ML-r2SCAN+rVV10 predicts that the (021) surface of Nd6Y2Se3SO24 (P1) (remark: 4f levels left out) has a VBM depth below vacuum of 6.15 eV.
ML-r2SCAN+rVV10 predicts that cubic Pt(111) on orthorhombic Ba$_2$PdF$_6$(100) (remark: this method failed a lab check) has a W$_{sep}$ of 0.65 J/m2.
ML-r2SCAN gives the orthorhombic CuVKO$_4$ (210) surface (Pnma) a VBM depth below vacuum of 6.08 eV.
ML-r2SCAN+rVV10 with HSE06 band edges gives 1L ZrS$_3$/ZrC(100) (remark: this method failed a lab check) a Schottky barrier height for electrons of 0.02 eV.